Estimates, from a fitted model

Each compound, then its ML-estimated fundamental gap [electronvolts]
Cs2NaBiCl5.9F0.1 [Fm-3m]: 3.31
Ag1.6Cu6.4SnSe6: 0.83
Sb0.25N0.75: 2.76
Ag2In2SiO6: 2.80
BeCu2Ge0.5Sn0.5Te4: 0.81
ordered Cd0.75Hg0.25O: 2.10
AlGaCs2Te4 [I-4]: 2.02
Hg2AgGaSe4: 0.61
PtGdTeO [P4/nmm]: 0.80
Sn0.7802Ge0.0498V0.155S2: 1.75
Y2MgSiS6: 3.09
Cs2Ge2Hg3O8: 3.06
BaNd4S7: 2.41
ZrBr3.6I0.4: 2.94
Na3Mo0.05W0.95ClO4: 4.85
Mg0.2Cd0.8Se: 2.16